Machine-learning estimates, not calculations

Compound & Functional & Remark & Work of separation [J/m²] \\
\hline
I4/mmm Mn2Au(103) on Pm-3m YZn(100) & estimated r²SCAN+rVV10 & - & 2.61 \\
FeP$_{2}$(010)/Cu$_{3}$TaS$_{4}$(110) junction & estimated r²SCAN+rVV10 & - & 0.86 \\
HfRu(110)/Na$_{3}$OCl(100) junction & estimated r²SCAN+rVV10 & this method failed a lab check: work of separation & 1.63 \\
Pd(001) coating on WB(110) & estimated r²SCAN+rVV10 & this method has passed no lab check, and failed one on pairs that react & 4.14 \\
Mg(0001) coating on graphite-type C(0001) & estimated r²SCAN+rVV10 & this method failed its lab check & 0.27 \\
Fd-3m Bi2Sn2O7(110) on Fd-3m La2Zr2O7(110) & estimated r²SCAN+rVV10 & - & 1.84 \\
PtS(101)/KInTe$_{2}$(110) junction & estimated r²SCAN+rVV10 & - & 0.97 \\
TmMg(110)/PrCd(111) junction & estimated r²SCAN+rVV10 & - & 1.9 \\
Rh(110)/GaP(110) junction & estimated r²SCAN+rVV10 & this method failed a lab check: work of separation & 3.38 \\
KF(100)/cubic C(111) junction & estimated r²SCAN+rVV10 & - & 0.29 \\
HfH$_{2}$(101)/monoclinic HfZrO$_{4}$(001) [ferroelectric hafnia (100)] junction & estimated r²SCAN+rVV10 & this method failed a lab check: work of separation & 1.75 \\
Na(100)/LuRh$_{2}$(110) junction & estimated r²SCAN+rVV10 & - & 1.56 \\
FePd(001)/ZnAl$_{2}$Te$_{4}$(100) junction & estimated r²SCAN+rVV10 & this method failed a lab check: work of separation & 1.61 \\
Pd$_{2}$B(101)/Ni$_{3}$C(11$\bar{2}$3) junction & estimated r²SCAN+rVV10 & - & 3.68 \\
Ba$_{3}$SnO(100)/NbGa$_{3}$(001) junction & estimated r²SCAN+rVV10 & - & 1.77 \\
W$_{5}$Si$_{3}$(100)/BeS(100) junction & estimated r²SCAN+rVV10 & this method failed a lab check: work of separation & 1.82 \\
LaPd$_{3}$(111)/Bi$_{2}$O$_{2}$Te(112) junction & estimated r²SCAN+rVV10 & this method failed a lab check: work of separation & 1.81 \\
TiN(100)/TmTl(110) junction & estimated r²SCAN+rVV10 & - & 1.64 \\
K(110) coating on Y-terminated YB$_{2}$(0001) & estimated r²SCAN+rVV10 & this method has passed no lab check, and failed one on pairs that react & 0.58 \\
P4/mmm MnAl(001) on P4/nmm SnO(001) & estimated r²SCAN+rVV10 & this method failed a lab check: work of separation & 1.47 \\
KBiS$_{2}$(10$\bar{1}$4)/As$_{2}$Se$_{3}$(010) junction & estimated r²SCAN+rVV10 & - & 0.35 \\
Fddd TiSi2(111) on P42/mnm CoF2(100) & estimated r²SCAN+rVV10 & this method failed a lab check: work of separation & 0.52 \\
AlB2-type YSi$_{2}$(10$\bar{1}$0)/VIr$_{3}$(110) junction & estimated r²SCAN+rVV10 & - & 4.81 \\
P42/nmc ZrO2(001) on F-43m InAs(110) & estimated r²SCAN+rVV10 & - & 0.58 \\
I4/m Nb5Se4(100) on I41/amd Sn(110) & estimated r²SCAN+rVV10 & - & 0.8 \\
PdTe(0001)/Cr$_{2}$AlC(10$\bar{1}$0) junction & estimated r²SCAN+rVV10 & - & 1.75 \\
ZrGe(110)/AlAs(110) junction & estimated r²SCAN+rVV10 & this method failed a lab check: work of separation & 1.44 \\
Pd$_{3}$S(001)/WSi$_{2}$(101) junction & estimated r²SCAN+rVV10 & - & 3.15 \\
Ni(110)/SrCuAs(10$\bar{1}$2) junction & estimated r²SCAN+rVV10 & this method failed a lab check: work of separation & 2.32 \\
Pm-3n Mo3Si(111) on Fm-3m Pb(100) & estimated r²SCAN+rVV10 & - & 2.39 \\
I-42d CuBS2(110) on Fm-3m Li2O(111) & estimated r²SCAN+rVV10 & - & 0.31 \\
TiRu(111)/InGaO$_{3}$(0001) junction & estimated r²SCAN+rVV10 & this method failed a lab check: work of separation & 2.61 \\